| Formula | Symmetry | Case | Functional | Remark | Result |
|---|---|---|---|---|---|
| hexagonal W2SeS3 | P-6m2 | - | ML-HSE06 | - | ε_inf 10.6 |
| amorphous Ge71P6Sb6S17 | - | - | ML-r²SCAN+rVV10 | a learned potential made the glass | Young's modulus (Y) 64 GPa |
| NbIn4 | Im-3m | (110) surface | ML-r²SCAN | - | vacuum work function 3.95 eV |
| tetragonal SrY4Pt2O11 | P42/mnm | - | ML-r²SCAN+U | - | compression modulus 167 GPa |
| TlTi on a-HfO2 | - | - | ML-r²SCAN | a learned potential made the glass | unrelaxed Wad 1.56 J/m² |
| monoclinic CsSmO2 | P21/c | C(O) center | ML-r²SCAN with HSE06 band edges | further charges may be stable; 4f levels left out | trap level Et − Ev (1−/0) 3.02 eV |
| cubic Th3NbC4(110) | Pm-3m | - | ML-r²SCAN | - | specific surface energy 0.99 J/m² |
| tetragonal CrSnNbO6(110) | P42nm | from the bulk band edges | ML-r²SCAN | - | ionization potential 7.17 eV |
| NaBr(110) [Fm-3m]/BaF2(111) [Fm-3m] | - | - | ML-r²SCAN+rVV10 | this method failed a lab check | work of separation (WoS) 0.43 J/m² |
| MgLa contact to AlGaAs2(001) | - | - | ML-r²SCAN with HSE06 band edges | this method failed a lab check | n-type Schottky barrier height 0.51 eV |
| monoclinic BiSe2 | C2/m | absolute temperature 300 K | ML-r²SCAN | - | κ_lat without phonon-isotope scattering 1.35 W m-1 K-1 |
| Ni3Sc on a-ZrO2, with 7 interfacial O atoms per nm² | - | - | ML-r²SCAN | a learned potential made the glass; this method failed a lab check | eWF 4.23 eV |
| tetragonal Al2In2AsO3(100) | P-4 | - | ML-r²SCAN+rVV10 | - | vacuum work function 4.50 eV |
| tetragonal ZnSiP2 | I-42d | - | ML-r²SCAN | - | shear elastic modulus 59 GPa |
| melt-quenched amorphous 48.1In2O3–51.9TeO2 (mol%) | - | - | ML-r²SCAN+rVV10 | a learned potential made the glass | formation energy per atom -1.61 eV per atom |
| bilayer Ta2NiS6 | - | - | ML-r²SCAN+rVV10 | this method failed a lab check | reversible work of separation per unit interface area 0.328 J/m² |